Surrogate-model predictions

According to ML-r2SCAN+rVV10, cubic RbCaF$_{3}$(110) covered by pyrite-type PdAs$_{2}$(110) (remark: this method failed a lab check: work of separation) has an interfacial work of separation of 0.6 J/m^2. According to ML-r2SCAN+rVV10, Pcca BiGaO3(100) on P4/nmm LiOH(001) has an interfacial work of separation of 0.5 J/m^2. According to ML-r2SCAN+rVV10, rhombohedral Sb$_{2}$Te$_{3}$(0001) covered by cubic GaP(110) has an interfacial work of separation of 0.3 J/m^2. At the ML-r2SCAN+rVV10 level, cubic LaH$_{2}$(110) covered by cubic TaC(100) shows an interfacial work of separation of 1.4 J/m^2. According to ML-r2SCAN+rVV10, the Pt(001)/C49-type TiSi$_{2}$(111) interface (remark: this method has passed no lab check, and failed one on pairs that react) has an interfacial work of separation of 4.6 J/m^2. According to ML-r2SCAN+rVV10, I4/mcm Ir3Si(101) on F-43m Li2AgSb(110) (remark: this method failed a lab check: work of separation) has an interfacial work of separation of 2.4 J/m^2. According to ML-r2SCAN+rVV10, zircon-type HfSiO$_{4}$(101) covered by L12 ScRh$_{3}$(100) (remark: this method failed a lab check: work of separation) has an interfacial work of separation of 2 J/m^2. According to ML-r2SCAN+rVV10, Fm-3m K2PtCl6(110) on F-43m LiZnN(110) has an interfacial work of separation of 0.7 J/m^2. At the ML-r2SCAN+rVV10 level, rhombohedral Pt$_{2}$Te$_{3}$(0001) covered by D0a TaNi$_{3}$(001) shows an interfacial work of separation of 1.8 J/m^2. According to ML-r2SCAN+rVV10, trigonal Ti$_{2}$O(01$\bar{1}$1) covered by hexagonal NiSb(0001) has an interfacial work of separation of 3.1 J/m^2. At the ML-r2SCAN+rVV10 level, I-42m Cu2CdSiTe4(001) on Fm-3m NaBr(100) shows an interfacial work of separation of 0.3 J/m^2. At the ML-r2SCAN+rVV10 level, the Au(001)/SrMoO$_{4}$(001) interface (remark: this method failed a lab check: a work of adhesion's change between two substrates) shows an interfacial work of separation of 0.6 J/m^2. At the ML-r2SCAN+rVV10 level, cubic antiperovskite Ca$_{3}$PN(110) covered by cubic SrCl$_{2}$(110) shows an interfacial work of separation of 0.8 J/m^2. At the ML-r2SCAN+rVV10 level, cubic FeRh(110) covered by tetragonal WB(001) shows an interfacial work of separation of 4.6 J/m^2. According to ML-r2SCAN+rVV10, P63/mmc Ti2AlN(0001) on Cmcm Hf3AlN(001) has an interfacial work of separation of 3.9 J/m^2. At the ML-r2SCAN+rVV10 level, cubic BaZrO$_{3}$(100) covered by NaCl-type ThGe(100) (remark: this method failed a lab check: work of separation) shows an interfacial work of separation of 1.7 J/m^2.